ScPrAl2O6(11-1) slab (space group P21/m) / ML-DFT-r2SCAN (remark: 4f levels left out) / valence band maximum below the vacuum level 6.61 eV
ordered ZnTe0.75Se0.25 (space group P-43m), Se_i diffusion, path: the easiest / ML-HSE06 on a learned potential's paths / migration energy 0.69 eV
CuZn(110) bonded to delafossite-structured copper aluminum oxide (01−12) / ML-r2SCAN+rVV10 (remark: this method failed a lab check) / work of separation 0.98 J/m^2
BaZr0.75Ti0.25O3/BaTiO3 on KTaO3(001) / an ML model of a dielectric-dependent hybrid + SOC (remark: this method failed a lab check) / VBM of the first layer relative to the second layer -0.52 eV